A fitted model's guesses for possibly hypothetical materials (not calculations).

## AgFe(SO4)2 in C2/m
ML-hybrid DFT (HSE06) results
high-frequency relative permittivity: 3.16

## monoclinic Ba₄Au₂N in #11
ML-DFT (r2SCAN) results
estimated band gap: 0.00 eV

## triclinic SrLa₇Cu₃ZnO₁₆ in #1
ML-DFT (r2SCAN) results
formation energy per atom: -2.81 eV atom⁻¹

## AuI(001) [P4₂/ncm]/Na₂PtO₂(001) [Immm] interface
ML-r2SCAN+rVV10 with HSE06 band edges results
valence band offset E_v(AuI) − E_v(Na₂PtO₂): -0.68 eV

## monoclinic C₆H₈NO₃P in #4
ML-r2SCAN and r2SCAN+rVV10 results
high-frequency relative permittivity: 2.70

## WC(10-10) [P-6m2] on a Rb₂PtS₂(011) [Immm] substrate
ML-r2SCAN+rVV10 results
remark: this method failed a lab check
work of separation: 0.65 J/m^2

## rhombohedral samarium formate in #160
ML-DFT (r2SCAN) results
m_h*: 2.28 mₑ

## monoclinic K₂ScNpS₄ in #10
ML-r2SCAN+rVV10 results
estimated band gap: 0.47 eV

## trigonal Be₃Rh₂Hg in #164
ML-r2SCAN+rVV10 results
rigidity modulus: 67 GPa

## amorphous SiO2/HfO2 with an oxide layer of 50% Ca and 50% Ti
ML-DFT (r2SCAN) results
remark: a learned potential made the glass; this method failed a lab check; the HfO2 is largely crystalline
threshold voltage shift: -0.442 V

## bcc chromium, dilute-limit Si incorporation
ML-DFT (r2SCAN) results
solution energy referenced to the solute's elemental chemical potential: -0.51 eV

## orthorhombic SrScPd₂ in #31
ML-DFT (r2SCAN) results
K_0: 64 GPa